{"formula": "melt-quenched amorphous Ta0.59W0.27Ga0.14O2.495", "xc": "ML-r²SCAN+rVV10", "remark": "a learned potential made the glass", "energy of formation ΔEf [eV per atom]": -2.7}
{"formula": "amorphous Pb63Ge37 oxide", "xc": "ML-r²SCAN+rVV10", "remark": "a learned potential made the glass", "energy of formation ΔEf [eV per atom]": -1.5}
{"formula": "amorphous Hf54Ca24Ge22 oxide", "xc": "ML-r²SCAN+rVV10", "remark": "a learned potential made the glass", "energy of formation ΔEf [eV per atom]": -3.2}
{"formula": "a-Mg21Zn14Zr65", "xc": "ML-DFT (r2SCAN)", "remark": "a learned potential made the glass", "energy of formation ΔEf [eV per atom]": 0.1}
{"formula": "amorphous Ge40Ta38Al22 oxide", "xc": "ML-r²SCAN+rVV10", "remark": "a learned potential made the glass", "energy of formation ΔEf [eV per atom]": -2.5}
{"formula": "melt-quenched amorphous Si–H (81 at.% Si and 19 at.% H, ρ = 2.268 g/cm³)", "xc": "ML-r²SCAN+rVV10", "remark": "a learned potential made the glass", "energy of formation ΔEf [eV per atom]": 0.2}
{"formula": "melt-quenched amorphous Ti0.84Pb0.16O1.84", "xc": "ML-r²SCAN+rVV10", "remark": "a learned potential made the glass", "energy of formation ΔEf [eV per atom]": -3.1}
{"formula": "melt-quenched amorphous Hf0.58Al0.42O1.79", "xc": "ML-r²SCAN+rVV10", "remark": "a learned potential made the glass", "energy of formation ΔEf [eV per atom]": -3.5}
{"formula": "melt-quenched amorphous Ga11Ge36Se53", "xc": "ML-r²SCAN+rVV10", "remark": "a learned potential made the glass", "energy of formation ΔEf [eV per atom]": -0.2}
{"formula": "melt-quenched amorphous Ga14Ge18S34Te34", "xc": "ML-r²SCAN+rVV10", "remark": "a learned potential made the glass", "energy of formation ΔEf [eV per atom]": -0.3}
{"formula": "melt-quenched amorphous In15Sb24Te61", "xc": "ML-r²SCAN+rVV10", "remark": "a learned potential made the glass", "energy of formation ΔEf [eV per atom]": -0.1}
{"formula": "melt-quenched amorphous As34Ge31Te35", "xc": "ML-r²SCAN+rVV10", "remark": "a learned potential made the glass", "energy of formation ΔEf [eV per atom]": 0.1}
{"formula": "melt-quenched amorphous TaAlScYOxNy (Ta:Al:Sc:Y = 62:19:12:7, O:N = 87:13)", "xc": "ML-r²SCAN+rVV10", "remark": "a learned potential made the glass", "energy of formation ΔEf [eV per atom]": -3.0}
{"formula": "melt-quenched amorphous Si0.8Nb0.2O2.1", "xc": "ML-r²SCAN+rVV10", "remark": "a learned potential made the glass", "energy of formation ΔEf [eV per atom]": -2.9}
{"formula": "melt-quenched amorphous Lu0.9Y0.1O1.5", "xc": "ML-r²SCAN+rVV10", "remark": "a learned potential made the glass", "energy of formation ΔEf [eV per atom]": -3.7}
{"formula": "amorphous La66Hf20Al14 oxide", "xc": "ML-r²SCAN+rVV10", "remark": "a learned potential made the glass", "energy of formation ΔEf [eV per atom]": -3.7}